{"formula": "C6H8N4O2", "sg": "P-1", "xc": "ML-DFT-r2SCAN", "F_vib(298 K) [meV atom⁻¹]": 191}